# Surrogate-model predictions for possibly hypothetical materials (not first-principles results)

When Tm3Ni7B2 [P63/mmc] is calculated with ML-r2SCAN, the absorption cross section per particle volume (C_abs/V) for a small sphere immersed in water, 700 to 1350 nm is 4.4 μm²/μm³. We ran ML-r2SCAN on Fe4RhAl [I4mm] and found that its absorption cross section per particle volume (C_abs/V) for a small sphere immersed in water, 700 to 1350 nm is 4.8 μm²/μm³.